Machine-learning estimates, not calculations

## monoclinic HfO2, substitutional Li on the Hf sublattice beside an Ag atom occupying a Hf site
ML-estimated HSE06 results
binding energy (attraction positive) for Ag_Hf(-1) + Li_Hf(-1) → Ag_Hf–Li_Hf(-2): 1.05 eV

## wurtzite GaN, Hf substituting for Ga paired with interstitial Na
estimated HSE06 results
E_B (neutral): -0.38 eV

## hexagonal La2O3 (space group P-3m1), complex of Sc at a site normally held by La and the V_O defect at nearest-neighbour separation
estimated HSE06 results
binding energy for Sc_La(-1) + v_O(-1) → Sc_La–v_O(-2): 0.2 eV

## Hf0.5Zr0.5O2 in hafnia's polar orthorhombic form, with Hf and Zr in alternate (001) planes, first-neighbour pair formed by Y on the Zr sublattice and Ca at a site normally held by Zr
ML-estimated HSE06 results
complex binding energy, Ca_Zr(0) + Y_Zr(0) → Ca_Zr–Y_Zr(0): 0.6 eV